Formula, Space group, Functional, "ħω_p,min [eV]"
La8Ho2ThAl2Ni6, Pm, ML-r²SCAN, 1.63
intermetallic La₂YPt₂, C2/m, ML-r²SCAN, 2.48
Ca₂CuFe₉In₁₀Si₈, Fmmm, ML-r²SCAN, 1.59
intermetallic Ca₃Rh₂Au, P4/mmm, ML-r²SCAN, 4.40
intermetallic ZrPtPdGa, I4̄m2, ML-r²SCAN, 1.83
intermetallic LaCoAl₃, Pnma, ML-r²SCAN, 1.93
gallium zirconium tantalum nitride GaZrTa₂N₂, P6₃/mmc, ML-r²SCAN, 3.09
intermetallic IrGa₂Zn, P4/mmm, ML-r²SCAN, 4.91
intermetallic NbGaZn₂, P4/mmm, ML-r²SCAN, 4.94
intermetallic Ta₂MnRh, P4/mmm, ML-r²SCAN, 4.01
Zr4Ru2NiGa, R-3m, ML-r²SCAN, 3.17
Cl₂Cu₄O₆Sr, I4/mmm, ML-r2SCAN+rVV10, 0.30
intermetallic Rh₅Al₂, C2/c, ML-r²SCAN, 2.34
AuBi₃RhSb₃, Pmm2, ML-r²SCAN, 2.57
Y2NiAl3, P63/mmc, ML-r²SCAN, 2.97
tantalum aluminum boride Ta₅AlB₂, I4/mcm, ML-r²SCAN, 2.82
CaCo₁₁P₁₆W₂Zr₂, I4̄2m, ML-r²SCAN, 1.54
La2Bi3PdAu, Cm, ML-r2SCAN+rVV10, 1.64
intermetallic Pd₆Ga₅Y, Cmcm, ML-r²SCAN, 4.24
calcium silver phosphide CaAg₂P₄, I4/mmm, ML-r²SCAN, 2.58
silver silicide Ag₂Si, C2/m, ML-r²SCAN, 5.08
intermetallic V₅Zn₄Al, P4/mmm, ML-r²SCAN, 2.00
GeSe₄Sn, C2/m, ML-r2SCAN+rVV10, 0.62
Ta5Al2Sn3, P1, ML-r²SCAN, 1.88